Calculated results with some random noise added

According to approximate HSE06, Sn at a site normally held by Ga directly beside a single Ga vacancy in wurtzite GaN (space group P63mc) has a binding energy (positive if they attract) (Sn_Ga(+1) + v_Ga(-2) → Sn_Ga–v_Ga(-1)) of 1.21 eV. According to approximate HSE06, a single Sc atom replacing Ti next to a single Sc atom replacing Ti in tetragonal SrTiO3 (remark: sensitive to the host's soft mode; the perfect host can distort, which the reference lacks) has an equilibrium binding energy at mid-gap of -0.45 eV.